Surrogate-model predictions

Y(0001)/WO2(100)
functional: surrogate r2SCAN+rVV10
remark: this method has passed no lab check, and failed one on pairs that react
work of separation: 2.82 J/m²

MoSi2(101)/ScAl3(100) junction
functional: surrogate r2SCAN+rVV10
work of separation: 2.85 J/m²

P63/m Sr3GaN3(0001) on R-3m TlSbTe2(0001)
functional: surrogate r2SCAN+rVV10
work of separation: 0.44 J/m²

Fm-3m La(100) on P63/mmc WB2(0001)
functional: surrogate r2SCAN+rVV10
work of separation: 3.65 J/m²

PrMg(100)/ScB2(11-20) junction
functional: surrogate r2SCAN+rVV10
work of separation: 2.94 J/m²

SiTe2(0001)/Pt(111) junction
functional: surrogate r2SCAN+rVV10
work of separation: 2.02 J/m²

Fm-3m AgBr(100) on Pnnm FeSe2(101)
functional: surrogate r2SCAN+rVV10
work of separation: 0.81 J/m²

ThSe2(101)/SrBi2O4(100) junction
functional: surrogate r2SCAN+rVV10
work of separation: 0.21 J/m²